{"formula": "Pt3Zn2Te", "sg": "I4/mmm", "case": "(112) surface", "xc": "ML-RPBE", "adsorption energy of N by RPBE [eV]": 1.34}
{"formula": "(010) PrPdGa2 surface", "sg": "Cmcm", "xc": "ML-r2SCAN", "adsorption energy of H by r2SCAN [eV]": -0.23}
{"formula": "(001) La3W2P2N4 surface", "sg": "I4/mmm", "xc": "an ML model of the study of adsorption in HSE06 (starting from r2SCAN's structures)", "adsorption energy of Cl by HSE06 [eV]": -0.82}
{"formula": "(001) Al3Ga4 surface", "sg": "I-4m2", "xc": "ML-RPBE", "adsorption energy of CH3 by RPBE [eV]": 0.97}
{"formula": "(10-2) Ta4Cr5In2BN2 surface", "sg": "Pm", "xc": "ML-RPBE", "adsorption energy of O by RPBE [eV]": -1.88}
{"formula": "(210) TaW3B4 surface", "sg": "Pm", "xc": "ML-RPBE", "adsorption energy of N by RPBE [eV]": -0.98}
{"formula": "(130) MnGe2 surface", "sg": "Pbam", "xc": "an ML model of the study of adsorption in HSE06+D4 (starting from r2SCAN's structures)", "adsorption energy of S by HSE06+D4 [eV]": -1.11}
{"formula": "(010) CuHg2BS4 surface", "sg": "Pmn21", "xc": "ML-RPBE", "adsorption energy of H by RPBE [eV]": 0.71}
{"formula": "Sc9Sb5O5", "sg": "P21/c", "case": "(30-2) surface", "xc": "ML-RPBE", "adsorption energy of N by RPBE [eV]": -0.92}
{"formula": "Ti3GaC", "sg": "Cmcm", "case": "(112) surface", "xc": "ML-RPBE", "adsorption energy of CO by RPBE [eV]": -2.51}
{"formula": "(213) CuGaAl4 surface", "sg": "I41/amd", "xc": "an ML model of the study of adsorption in HSE06 (starting from r2SCAN's structures)", "adsorption energy of CO by HSE06 [eV]": -0.62}
{"formula": "(11-24) BaIrAs surface", "sg": "P-6m2", "xc": "ML-RPBE", "adsorption energy of H by RPBE [eV]": -0.49}
{"formula": "(10-10) CaMn2Sb2 surface", "sg": "P-3m1", "xc": "an ML model of the study of adsorption in HSE06+D4 (starting from r2SCAN's structures)", "adsorption energy of CO by HSE06+D4 [eV]": -0.75}
{"formula": "(203) Pt2Ca surface", "sg": "Pnma", "xc": "an ML model of the study of adsorption in HSE06+D4 (starting from r2SCAN's structures)", "adsorption energy of S by HSE06+D4 [eV]": -2.42}
{"formula": "(0001) Au2Be17 surface", "sg": "R-3m", "xc": "ML-RPBE", "adsorption energy of H by RPBE [eV]": -0.34}
{"formula": "(001) RuIr3Se8 surface", "sg": "Immm", "xc": "ML-RPBE", "adsorption energy of S by RPBE [eV]": 0.18}